Y2CoPd2 (Immm)
functional: ML-r²SCAN
ħω_p: 2.86 eV

ZrFe4Ni13 (P-6m2, no. 187)
functional: ML-r²SCAN
ħω_p: 3.64 eV

Mg15Nb10Zn9Ga6 (Pm, no. 6)
functional: ML-r²SCAN
ħω_p: 2.22 eV

MgPtAu (Cmcm, no. 63)
functional: ML-r²SCAN
ħω_p: 6.09 eV

Bi3BS2 (P-1, no. 2)
functional: ML-r²SCAN
ħω_p: 3.13 eV

Ti2O (C2/m, no. 12)
functional: ML-r²SCAN
ħω_p: 2.70 eV

Na4Eu4H24Os3Ru (P3m1)
functional: ML-r²SCAN
ħω_p: 0.27 eV

LaAuGe2 (Cmcm, no. 63)
functional: ML-r²SCAN
ħω_p: 3.67 eV

Ca2ZnGa5Ni16 (R3m)
functional: ML-r²SCAN
ħω_p: 2.74 eV

LiAg4Pd3S16 (Imm2, no. 44)
functional: ML-r2SCAN+rVV10
ħω_p: 1.85 eV

Zr3Ti4Sn2C3 (I4mm, no. 107)
functional: ML-r²SCAN
ħω_p: 2.92 eV

MgCuAl2 (Fm-3m, no. 225)
functional: ML-r²SCAN
ħω_p: 7.99 eV